| formula | space group | case | theory | remark | result |
|---|---|---|---|---|---|
| amorphous Nb97B3 at 2.369 g/cm³ | - | - | ML-r2SCAN+rVV10 | a learned potential made the glass | E_form 0.3 eV atom⁻¹ |
| MgNbIr4 | Pmmm | (021) face | ML-r2SCAN meta-GGA | - | E_surf 2.3 J/m² |
| amorphous Al3As10Se87 | - | - | ML-r2SCAN+D3 | a learned potential made the glass | estimated energy gap excluding band tails 1.6 eV |
| ZrZn2/ZnS (110) stack | - | - | ML-r2SCAN meta-GGA | - | interfacial energy per unit area (γ_int) 0.2 J/m² |
| barium ruthenium trioxide | Pnma | (010) face | ML-RPBE | - | O adsorption energy (RPBE) 1.1 eV |
| KPO2F | P3121 | - | ML-r2SCAN meta-GGA | - | estimated E_gap 5.8 eV |
| Mo7TcSi16 | P4/mmm | (110) face | ML-DFT (PBEsol) | - | E_surf 2.3 J/m² |
| Ag2BaSnSe4 (010) [I222] grown on CaTiSiO5 (100) [P21/c] | - | - | ML-r2SCAN+rVV10 with HSE06 band edges | - | valence band offset (film relative to the substrate) 3.8 eV |
| R-3m Bi2Se3(0001) on I4/mmm Rb2CaH4(001) | - | - | ML-r2SCAN+rVV10 | this method failed a lab check | work of separation (WoS) 0.2 J/m² |
| Cr (110)/matlockite-type LaOCl (001) stack | - | - | ML-r2SCAN+rVV10 with HSE06 band edges | - | barrier height ΦBn 1.4 eV |
| V2C/AlN (0001) stack | - | - | ML-r2SCAN meta-GGA | - | interfacial energy per unit area (γ_int) 2.9 J/m² |
| amorphous SiO2/HfO2 with an oxide layer of 50% Al and 50% In | - | - | ML-r2SCAN meta-GGA | a learned potential made the glass; this method failed a lab check; the HfO2 is largely crystalline | ΔVT -0.01 V |
| Na2Cr2O7 | P-1 | - | ML-r2SCAN meta-GGA | - | heat of formation -2.0 eV atom⁻¹ |
| MgCrOF5 | P-1 | - | ML-r2SCAN+U | - | modulus of elasticity in shear 29 GPa |
| Nd3AgSiTe7 | P63 | - | ML-r2SCAN+rVV10 | - | modulus of elasticity in shear 24 GPa |
| Al35VN36 | P3m1 | - | ML-r2SCAN meta-GGA | - | heat of formation -1.6 eV atom⁻¹ |
| GaAs/GaAs0.6875P0.3125 on GaSb(001) | - | - | ML-HSE06 with spin–orbit coupling | this method failed a lab check | conduction band offset (second layer relative to the first layer) 0.1 eV |
| Cr3Te2S2 | C2/m | (112) face | ML-r2SCAN meta-GGA | - | ΔE_H* (r2SCAN) 0.2 eV |
| Fe3Si/α-Ga2O3 (0001) stack | - | - | ML-r2SCAN with HSE06 band edges | this method failed a lab check | barrier height ΦBn 0.7 eV |
| gadolinium(II) iodide | Fm-3m | - | ML-DFT (PBEsol) | - | resistivity ρ at 300 K 109 μΩ·cm |
| Ni5Ga3/4H-SiC (0001) stack | - | - | ML-r2SCAN with HSE06 band edges | this method failed a lab check | barrier height ΦBn 1.4 eV |
| Nd3As2Se | Immm | (031) face | ML-r2SCAN meta-GGA | - | vacuum work function 2.9 eV |
| Tl2PbZrS4 | C2/c | - | ML-r2SCAN and r2SCAN+rVV10 | - | total (electronic + ionic) dielectric constant 38 |
| amorphous Te79Al11Sn10 oxide | - | - | ML-r2SCAN+rVV10 | a learned potential made the glass | E_form -1.3 eV atom⁻¹ |